Task: estimate the ML-r²SCAN+rVV10 shifted to the HSE06 gap result for monoclinic ordered In2Te0.5S2.5 [No. 12].
Answer: direct absorption onset at α = 10 μm⁻¹ 2.16 eV

Q: What does ML-r²SCAN+rVV10 shifted to the HSE06 gap give for monoclinic Hf3Ge3As6S17 [No. 12]?
A: The direct absorption onset at α = 10 μm⁻¹ is 2.41 eV.

Q: What does ML-r²SCAN+rVV10 shifted to the HSE06 gap give for Be3Zn8Se8S3 [Pmn21]?
A: The direct absorption onset at α = 10 μm⁻¹ is 4.29 eV.

Q: What does ML-r²SCAN shifted to the HSE06 gap give for trigonal RhNa2KH6 [No. 164]?
A: The direct absorption onset at α = 10 μm⁻¹ is 5.32 eV.

Q: What does ML-r²SCAN shifted to the HSE06 gap + SOC give for Ca10MgBi4S4O9 [P-1]?
A: The direct absorption onset at α = 10 μm⁻¹ is 1.37 eV.

Task: estimate the ML-r²SCAN+rVV10 shifted to the HSE06 gap result for triclinic Ge2Ir6Br3N3O5 [No. 2].
Answer: direct absorption onset at α = 10 μm⁻¹ 2.07 eV

Q: What does ML-r²SCAN+rVV10 shifted to the HSE06 gap give for hexagonal CuTlZnI3 [No. 173]?
A: The direct absorption onset at α = 10 μm⁻¹ is 3.73 eV.

Task: estimate the ML-r²SCAN shifted to the HSE06 gap result for trigonal Rb2PaAs2O8 [No. 147].
Answer: direct absorption onset at α = 10 μm⁻¹ 6.26 eV

Q: What does ML-r²SCAN+U shifted to the HSE06 gap give for orthorhombic AlP3O9 [No. 57]?
A: The direct absorption onset at α = 10 μm⁻¹ is 9.42 eV.

Q: What does ML-r²SCAN shifted to the HSE06 gap give for CsNaSiF6 [P312]?
A: The direct absorption onset at α = 10 μm⁻¹ is 10.31 eV.

Q: What does ML-r²SCAN+U shifted to the HSE06 gap give for Ba2Ti2VCrO9 [Pc]?
A: The direct absorption onset at α = 10 μm⁻¹ is 2.85 eV.

Q: What does ML-r²SCAN+rVV10 shifted to the HSE06 gap give for CsRbLuNpScS6 [P-1]?
A: The direct absorption onset at α = 10 μm⁻¹ is 3.54 eV.

Task: estimate the ML-r²SCAN+rVV10 shifted to the HSE06 gap result for C16H24Cl4As2Pd [C2].
Answer: direct absorption onset at α = 10 μm⁻¹ 4.28 eV

Task: estimate the ML-r²SCAN shifted to the HSE06 gap result for rhombohedral UBiK2O6 [No. 146].
Answer: direct absorption onset at α = 10 μm⁻¹ 2.76 eV

Q: What does ML-r²SCAN+U+rVV10 shifted to the HSE06 gap give for monoclinic SnBa2Br8 [No. 12]?
A: The direct absorption onset at α = 10 μm⁻¹ is 3.23 eV.

Q: What does ML-r²SCAN shifted to the HSE06 gap give for cubic IrZrLiSi [No. 216]?
A: The direct absorption onset at α = 10 μm⁻¹ is 2.84 eV.

Q: What does ML-r²SCAN+rVV10 shifted to the HSE06 gap give for monoclinic N12H8B2Br2O2 [No. 14]?
A: The direct absorption onset at α = 10 μm⁻¹ is 5.61 eV.

Q: What does ML-r²SCAN+rVV10 shifted to the HSE06 gap give for Al3In3GaSb3P4 [Pmna]?
A: The direct absorption onset at α = 10 μm⁻¹ is 2.35 eV.

Q: What does ML-r²SCAN+rVV10 shifted to the HSE06 gap give for tetragonal Ag3KCl4 [No. 121]?
A: The direct absorption onset at α = 10 μm⁻¹ is 4.52 eV.

Task: estimate the ML-r²SCAN+rVV10 shifted to the HSE06 gap result for Na3NdP2S8 [P-4m2].
Answer: direct absorption onset at α = 10 μm⁻¹ 4.41 eV

Task: estimate the ML-r²SCAN shifted to the HSE06 gap result for triclinic TlKGe3Se4O7 [No. 2].
Answer: direct absorption onset at α = 10 μm⁻¹ 3.94 eV

Q: What does ML-r²SCAN+U+rVV10 shifted to the HSE06 gap give for orthorhombic IrWCoO6 [No. 18]?
A: The direct absorption onset at α = 10 μm⁻¹ is 2.19 eV.

Q: What does ML-r²SCAN+rVV10 shifted to the HSE06 gap give for C14H14B2V2O12Rh [P-1]?
A: The direct absorption onset at α = 10 μm⁻¹ is 3.35 eV.

Q: What does ML-r²SCAN+U shifted to the HSE06 gap give for MnCr2WO8 [R32]?
A: The direct absorption onset at α = 10 μm⁻¹ is 2.47 eV.

Task: estimate the ML-r²SCAN shifted to the HSE06 gap result for RbGd2F7 [Cmmm].
Answer: direct absorption onset at α = 10 μm⁻¹ 9.67 eV

Q: What does ML-r²SCAN+rVV10 shifted to the HSE06 gap give for K4CeY3Te8 [R-3m]?
A: The direct absorption onset at α = 10 μm⁻¹ is 3.99 eV.

Task: estimate the ML-r²SCAN+U+rVV10 shifted to the HSE06 gap result for C3H7CoNZn7 [P212121].
Answer: direct absorption onset at α = 10 μm⁻¹ 2.94 eV

Task: estimate the ML-r²SCAN+rVV10 shifted to the HSE06 gap result for monoclinic Sb2SeSI2 [No. 6].
Answer: direct absorption onset at α = 10 μm⁻¹ 2.43 eV

Q: What does ML-r²SCAN+rVV10 shifted to the HSE06 gap give for triclinic C2H18Cl8O8P2 [No. 2]?
A: The direct absorption onset at α = 10 μm⁻¹ is 7.39 eV.

Q: What does ML-r²SCAN+rVV10 shifted to the HSE06 gap give for orthorhombic Rb2Se3 [No. 36]?
A: The direct absorption onset at α = 10 μm⁻¹ is 2.20 eV.

Q: What does ML-r²SCAN shifted to the HSE06 gap give for monoclinic W2O11Ta2 [No. 11]?
A: The direct absorption onset at α = 10 μm⁻¹ is 4.35 eV.

Task: estimate the ML-r²SCAN+rVV10 shifted to the HSE06 gap result for monoclinic TaBaCsS4 [No. 11].
Answer: direct absorption onset at α = 10 μm⁻¹ 3.96 eV